# Output of a DFT surrogate for materials that may not exist (not calculations)

| crystal | method | remark | separation work [J m-2] |
|---|---|---|---|
| trigonal MgCl2(0001) on a cubic GaAs(111)A substrate, lattice match 3 | ML-r2SCAN+rVV10 | this method failed a lab check | 0.23 |
| bcc K(100) on a Ruddlesden-Popper Ba2ZrS4(001) substrate | ML-r2SCAN+rVV10 | this method failed a lab check | 0.45 |
| monoclinic Pt6Si5(001) on a trigonal BaMg2Sb2(0001) substrate | ML-r2SCAN+rVV10 | this method failed a lab check | 1.67 |
| cubic ZrO2(111) on an orthorhombic K2Se3(010) substrate | ML-r2SCAN+rVV10 | this method failed a lab check | 0.50 |
| trigonal BeF2(10-10) on a cubic La2O3(110) substrate | ML-r2SCAN+rVV10 | this method failed a lab check | 1.59 |
| hexagonal LaGa2(10-11) on a monoclinic HfS3(001) substrate | ML-r2SCAN+rVV10 | this method failed a lab check | 1.19 |
| δ-NbN(100) on a rhombohedral CsICl2(10-11) substrate | ML-r2SCAN+rVV10 | this method failed a lab check | 1.15 |
| cubic LaPt2(111) on an α-Ti3SiC2(0001) substrate | ML-r2SCAN+rVV10 | this method failed a lab check | 3.69 |
| rhombohedral MgCN2(01-12) on an orthorhombic YAlO3(001) substrate, lattice match 2 | ML-r2SCAN+rVV10 | this method failed a lab check | 1.31 |
| orthorhombic AlGaN2(110) [wurtzite (10-10)] on a cubic YPt3(100) substrate | ML-r2SCAN+rVV10 | this method failed a lab check | 3.00 |
| tetragonal Sn(110) on a fluorite CaF2(111) substrate | ML-r2SCAN+rVV10 | this method failed a lab check | 0.27 |
| monoclinic TiO(20-1) on a tetragonal NbP(001) substrate | ML-r2SCAN+rVV10 | this method failed a lab check | 3.25 |
| P-3m1 Ta2C(10-10) on I-42d ZnCN2(110), fit 2 | ML-r2SCAN+rVV10 | this method failed a lab check | 2.41 |
| cubic NiAl(110) on a tetragonal BiOF(001) substrate | ML-r2SCAN+rVV10 | this method failed a lab check | 0.66 |
| R-3m CdCl2(0001) on R-3c Al2O3(0001) | ML-r2SCAN+rVV10 | this method failed a lab check | 0.34 |
| tetragonal ZnP2(001) on a tetragonal BaMoO4(001) substrate | ML-r2SCAN+rVV10 | this method failed a lab check | 0.62 |
| cubic CsAu(110) on a tetragonal KN3(112) substrate | ML-r2SCAN+rVV10 | this method failed a lab check | 0.34 |
| cubic HoTl(110) on a hexagonal MoC(11-20) substrate | ML-r2SCAN+rVV10 | this method failed a lab check | 3.19 |
| Fm-3m MnO(100) on Pmmn Ag3Sn(100) | ML-r2SCAN+rVV10 | this method failed a lab check | 0.96 |
| Fm-3m GeTe(110) on Pnnm RuSb2(010) | ML-r2SCAN+rVV10 | this method failed a lab check | 0.99 |
| Fd-3m TiW(111) [bcc (111)] on Pm-3m Sr3BiN(110) | ML-r2SCAN+rVV10 | this method failed a lab check | 1.97 |
| cubic TiW(110) [bcc (110)] on a tetragonal AgGaS2(101) substrate | ML-r2SCAN+rVV10 | this method failed a lab check | 2.77 |
| orthorhombic SrRuO3(101) on a cubic Ge(110) substrate | ML-r2SCAN+rVV10 | this method failed a lab check | 2.07 |
| R3m GeTe(11-20) on Fm-3m BaO(100) | ML-r2SCAN+rVV10 | this method failed a lab check | 0.54 |